| crystal | space group | system | method | remark | result |
|---|---|---|---|---|---|
| LaH2 on 6H-SiC(0001) | - | - | ML-DFT (r2SCAN) | - | interface energy 1.47 J/m² |
| LaAgBeP2 | P3m1, trigonal | (11-20) surface | ML-DFT (r2SCAN) | - | surface energy 0.78 J/m2 |
| HfZr6TaSi4 | P-1, triclinic | - | ML-DFT (r2SCAN) | - | plasma frequency 2.35 eV |
| TiMnFeAl6 | Pbam, orthorhombic | (231) surface | ML-DFT (r2SCAN) | - | work function 4.35 eV |
| Ni3Hf2O7 | P-421m, tetragonal | - | ML-DFT (r2SCAN) | - | electronic permittivity by r2SCAN 5.13 |
| TlGa7S9 | Pmmn, orthorhombic | - | ML-r2SCAN+rVV10 | - | formation energy -0.78 eV/atom |
| Eu(OH)Br | C2/m, monoclinic | - | ML-DFT (r2SCAN) | - | hole mass 31.3 m_e |
| a-Si0.56Ta0.33Al0.11O1.099N0.674 | - | - | ML-DFT (r2SCAN) | a learned potential made the glass | formation energy -2.13 eV/atom |
| amorphous 72.2SnO2-11.1In2O3-11.1GeO2-5.6WO3 (mol%) | - | - | ML-DFT (r2SCAN) | a learned potential made the glass | static dielectric constant 14.5 |
| film of tetragonal YPO4(110) on InScP2(100) (P-4m2) [zincblende (110)] | - | - | ML-r2SCAN+rVV10 | this method failed a lab check | work of separation 0.82 J/m² |
| CrMnRu4 | Amm2, orthorhombic | (001) surface | an ML model of the study of adsorption in HSE06 (starting from r2SCAN's structures) | - | adsorption energy of OH by HSE06 -0.64 eV |
| BaMn2(PO4)2 | P-1, triclinic | - | ML-r2SCAN+U and HSE06 | - | static dielectric constant 9.2 |
| CuOs on amorphous HfO2 with 2 O/nm² between them | - | - | ML-DFT (r2SCAN) | a learned potential made the glass; this method failed a lab check | effective work function 4.61 eV |
| Bi(0001) on NaF(110) (rock salt structure) | - | - | ML-r2SCAN+rVV10 | this method failed a lab check | work of separation 0.24 J/m² |
| Ba3SrPb4S3O9 | R3m, rhombohedral | point defect La_{Pb} | ML-DD-RSH-CAM | further charges may be stable | transition level above valence band (+1/0) 2.76 eV |
| Al2GeO5 | Cmcm, orthorhombic | (110) surface, from the bulk band edges | ML-DFT (r2SCAN) | - | ionization potential 7.48 eV |